Estimates, from a fitted model

Columns: ML-estimated band-gap energy [electronvolts]; ML-estimated high-frequency dielectric constant; ML-estimated enthalpy of formation from the elements [eV/atom]
Lu0.51Pr0.49VO4 | 3.43 4.0 -3.13
GaN0.5As0.5 (P63mc, #186) | 1.17 9 -0.38
Fe3LaO6 (Pnma, #62) | 2.04 5.3 -2.27
RbCeS3 | 2.24 5.1 -1.77
BiF2.95H0.05 | 4.49 3.5 -2.33
LiCuO2 | 1.15 6.3 -1.30
ZrN4O12 | 4.67 2.8 -0.80
Gd3WBr3O6 | 3.40 4.6 -2.94
R-3c Lu2Se3 | 2.46 6.4 -2.02
Rb3Sb2As2I15 | 1.79 6.0 -0.60
SnGe3Te3.94Se0.06 | 0.54 35 -0.23
Ba3ZnTeMo2O12 | 3.39 3.8 -2.41
Rb18Mn3Ge2Se16 | 2.24 3.8 -1.23
Bi(LiSe)3 | 1.35 7.6 -0.97
BaYAgTe2.7S0.3 (P21/m, #11) | 1.46 7.7 -1.45
CaNaPSe4 | 2.65 5.1 -1.05
KYTe2 | 2.44 5.9 -1.61
Ba2NdBrO3 | 4.36 4.0 -3.21
K4GaF7 | 8.94 1.9 -3.09
Sn0.28Te0.62Fe0.38Se0.72 | 0.48 16 -0.31
Na0.92K0.08F | 10.76 1.7 -2.98
Mg0.94Ni0.06SiO3 | 6.22 2.6 -3.15
Ge0.1Pb0.9Se0.89S0.11 | 0.30 20 -0.47
Rb2ZrI6 (Fm-3m, #225) | 2.14 4.1 -1.41